Values estimated by a neural network (not first-principles results).

SnZn₂S₃F₂(001) slab (space group Pnma, orthorhombic)
functional: ML-r2SCAN meta-GGA
surface energy: 0.22 J/m2

amorphous B₀.₄₃Al₀.₃₃Mg₀.₁₃Zr₀.₁₁OxNy (N/(N+O) = 0.47)
functional: ML-r2SCAN with HSE06's shift
remark: a learned potential made the glass; this method failed a lab check
estimated Tauc gap: 4.04 eV

InRh₂Ca (space group P4/mmm, tetragonal)
functional: ML-r2SCAN meta-GGA
estimated band gap: 0.00 eV

barium hexafluoronickelate(IV) (BaNiF₆) (space group R3̄m, rhombohedral), (011̄8) surface plane, from the bulk band edges
functional: ML-HSE06 hybrid DFT
ionization energy: 10.54 eV

In₀.₄₃₇₅Al₀.₅₆₂₅As₀.₇₅P₀.₂₅/In₀.₂₅Al₀.₅₆₂₅Ga₀.₁₈₇₅As₀.₇₅P₀.₂₅ on a (001) In₀.₁₈₇₅Al₀.₈₁₂₅As substrate
functional: ML-HSE06+SOC
remark: this method failed a lab check
electron barrier from the first layer into the second: 0.02 eV

PtAgCuGaMgF₁₂ (space group P3̄1c, trigonal)
functional: ML-r2SCAN meta-GGA
electronic permittivity: 2.80

AgGaSe4 (space group P-1)
functional: ML-r2SCAN meta-GGA
electronic permittivity by r2SCAN: 9.2

amorphous Al₀.₅₁Si₀.₄₁Ta₀.₀₈O₁.₇₈₅
functional: ML-r2SCAN meta-GGA
remark: a learned potential made the glass
estimated gap with tail states: 4.14 eV

IrNi₃ (space group Pnma, orthorhombic)
functional: ML-r2SCAN meta-GGA
formation energy: 0.03 eV/atom

Ba₃Si₂S₄ (space group C2/c, monoclinic)
functional: ML-HSE06 with spin-orbit coupling where it matters, averaged at 300 K, over all directions
mean hole mass in HSE06: 1.26 mₑ

P-3m1 SnS2(0001) on I41/amd BaCu2O2(100)
functional: ML-r2SCAN+rVV10
remark: this method failed a lab check
work of separation: 0.62 J/m²

C₁₈H₁₆ClPaO (space group P2₁, monoclinic)
functional: ML-HSE06 hybrid DFT
estimated band gap: 3.23 eV

Al₀.₀₆₂₅Ga₀.₉₃₇₅N/In₀.₁₈₇₅Ga₀.₈₁₂₅N on a (0001) AlN substrate
functional: ML-HSE06+SOC
remark: this method failed a lab check
electron barrier from the first layer into the second: -0.66 eV

InSb covered by Al₀.₆Si₀.₄O₁.₇
functional: ML-r2SCAN with hybrid band edges
remark: a learned potential made the glass; this method failed a lab check
electron barrier: 4.18 eV

Al₀.₁₂₅Ga₀.₈₇₅As₀.₄₃₇₅Sb₀.₅₆₂₅/MgSe₀.₆₈₇₅Te₀.₃₁₂₅ on a (110) GaSb substrate
functional: ML-HSE06+SOC
remark: this method failed a lab check
electron barrier from the first layer into the second: 0.76 eV

P4/nmm LaOBr(001) covered by Pmc2₁ ScAlN₂(010) [wurtzite (10-10)]
functional: ML-r2SCAN+rVV10 with HSE06 band edges
valence offset (film less substrate): 3.17 eV

Mg7CdZn16S24 (space group Pm)
functional: ML-r2SCAN and r2SCAN+rVV10
static dielectric constant: 7.8

BaGe2O4 (space group Pnma)
functional: ML-r2SCAN, quasi-harmonic to first order
mean linear thermal expansion at 300 K by r2SCAN: 11.9 10⁻⁶/K

Cu₁₁Ge₂Te₈Se₂ (space group Fmm2, orthorhombic)
functional: ML-r2SCAN meta-GGA
remark: without LO-TO splitting
highest zone-center phonon frequency: 230 cm-1

Pnnm CrB₄(001) on a R3̄m Bi₂Te₃(0001) substrate
functional: ML-r2SCAN+rVV10
remark: this method failed a lab check
work of separation: 0.95 J/m²

La₂Sn₅/GaP(110)
functional: ML-r2SCAN with HSE06 band edges
remark: this method failed a lab check
electron barrier: 1.32 eV

Pd₂Mg₃ (space group R3̄, rhombohedral)
functional: ML-r2SCAN+rVV10
shear modulus: 29.6 GPa

Hf4Ge (space group Cmce), (221) surface
functional: ML-r2SCAN meta-GGA
surface energy: 1.91 J/m2

CaZrO₃/Ba₀.₅Ca₀.₅SnO₃ on a (001) Ba₀.₅Pb₀.₅TiO₃ substrate
functional: an ML model of a dielectric-dependent hybrid+SOC
remark: this method failed a lab check
hole barrier from the first layer into the second: 0.36 eV